Output of a DFT surrogate for possibly hypothetical materials.

Q: What does ML-DFT-PBEsol give for the (331) intermetallic LiCuSr$_2$ surface (F-43m)?
A: The E$_{surf}$ is 0.4 J m-2.